# Output of a DFT surrogate for materials that may not exist (not simulated directly)

orthorhombic ScW4N5 (space group No. 71) by ML-r2SCAN, quasi-harmonic to first order => mean linear thermal expansion at 300 K by r2SCAN 6.1 10⁻⁶/K
TiMo3Pt8 (space group Imm2) by ML-r2SCAN, quasi-harmonic to first order => mean linear thermal expansion at 300 K by r2SCAN 7.9 10⁻⁶/K